## α-Ga2O3 (0001) contacted by Y3Ge5
ML-r²SCAN results
interface energy: -3.5 J/m²

## β-Ga2O3 (100) contacted by Nb3In
ML-r²SCAN results
interface energy: -0.2 J/m²

## O-terminated diamond (111) contacted by GdB6
ML-r²SCAN results
interface energy: -6.7 J/m²

## YGa on InP(001)
ML-r²SCAN results
interface energy: -1.0 J/m²

## ScPt3 on GaAs(001)
ML-r²SCAN results
interface energy: 0.6 J/m²

## Si (100) contacted by ScB12, with H segregation
ML-r²SCAN results
interface energy: 1.4 J/m²

## c-BN (110) contacted by Eu
ML-r²SCAN results
interface energy: 2.2 J/m²

## Si (111) contacted by VIr3, with Be segregation
ML-r²SCAN results
interface energy: -0.1 J/m²

## La3S4 on c-BN(001)
ML-r²SCAN results
interface energy: 3.6 J/m²

## Ge (111) contacted by ZrNi2Ga
ML-r²SCAN results
interface energy: 0.1 J/m²

## BAs (110) contacted by Be4B
ML-r²SCAN results
interface energy: 1.7 J/m²

## ScCu2Ga on GaN(0001)
ML-r²SCAN results
interface energy: 0.2 J/m²

## MnSi on AlGaAs2(001)
ML-r²SCAN results
interface energy: 2.3 J/m²

## GaSb (100) contacted by ScCo
ML-r²SCAN results
interface energy: 0.2 J/m²

## In2AsP (001) contacted by SrSi
ML-r²SCAN results
interface energy: -0.7 J/m²

## ScCu2Ga on SiGe(110)
ML-r²SCAN results
interface energy: 0.3 J/m²

## NbRh on O-terminated diamond(001)
ML-r²SCAN results
interface energy: -3.2 J/m²

## AlGaSb2 (110) contacted by Hf5Sn3
ML-r²SCAN results
interface energy: 0.5 J/m²

## 4H-SiC (0001) contacted by CaSi
ML-r²SCAN results
interface energy: 1.9 J/m²

## ScNiGa2 on Si(111), with segregated Li
ML-r²SCAN results
interface energy: 0.4 J/m²

## N-terminated diamond (111) contacted by PtSi
ML-r²SCAN results
interface energy: 4.5 J/m²

## Ge (110) contacted by PtTe2
ML-r²SCAN results
interface energy: 0.6 J/m²

## La2Sb on N-terminated diamond(001)
ML-r²SCAN results
interface energy: 1.5 J/m²

## CdSe (000-1) contacted by VB2
ML-r²SCAN results
interface energy: 1.4 J/m²

## EuSi2 on GaN(0001)
ML-r²SCAN results
interface energy: 0.8 J/m²

## InGaAs2 (001) contacted by Sc5Sn3
ML-r²SCAN results
interface energy: -0.8 J/m²

## YGa on CdSe(000-1)
ML-r²SCAN results
interface energy: -1.6 J/m²

## Ca3Au on InGaP2(110)
ML-r²SCAN results
interface energy: -1.4 J/m²

## SiGe (110) contacted by ErAu2
ML-r²SCAN results
interface energy: 0.7 J/m²

## AlGaSb2 (001) contacted by TiSi2
ML-r²SCAN results
interface energy: 1.3 J/m²

## Ge (111) contacted by NbN
ML-r²SCAN results
interface energy: 0.7 J/m²

## O-terminated diamond (100) contacted by Au2Ga
ML-r²SCAN results
interface energy: -2.0 J/m²